ML-r2SCAN+rVV10 gives CaLa2Sn2Se6 in P21/m (at T = 300 K) a constant-volume heat capacity of 1.40 MJ/(m³ K). ML-r²SCAN predicts that Pb2TiO5 in Ima2 (at T = 300 K) has a median group speed of heat-conducting phonon modes of 2.03 km s⁻¹. ML-r2SCAN+U gives Ni3ZrO5 in Cmcm a max. atomic-sphere spin moment ms of 1.69 μB. ML-r²SCAN gives Mg3Cu2SnGeRh2 in R-3m an interband ε2 at 3 eV of 11.0. ML-r2SCAN+rVV10 and r2SCAN predicts that MgBeTe2 in P3m1 has an absolute value of the hydrostatic piezoelectric modulus dh of 0.71 pC/N. ML-r²SCAN gives Sc4GeAl2Pd in Pmm2 a characteristic Debye temperature Θ of 390 K. ML-r²SCAN gives MgAlFeAg in C2/c a characteristic Debye temperature Θ of 370 K. ML-r2SCAN+rVV10 predicts that Tl2MgSiTe4 in Cc has an estimated direct band gap deformation potential ∂Eg,dir/∂ln V of 2.95 eV.